Surrogate-model predictions

monoclinic HfO2 (P21/c), interstitial F next to interstitial Na | ML-predicted HSE06 | binding energy (positive if they attract) (F_i(0) + Na_i(+1) → F_i–Na_i(+1)): 0.45 eV
carborundum (#186), diffusion of interstitial vanadium, 4H, triply positive | estimated DFT-r2SCAN | migration barrier: 2.48 eV
monoclinic ZrO2, substitutional Be on the Zr sublattice paired with substitutional In on the Zr sublattice | surrogate HSE06 | association energy for Be_Zr(+1) + In_Zr(-1) → Be_Zr–In_Zr(0): 1.02 eV
θ-Al2O3, B occupying one Al site immediately neighbouring one Ga atom in place of a host O atom | surrogate HSE06 (remark: shallow levels aren't counted) | +5/+3 level, VBM-referenced: 1.15 eV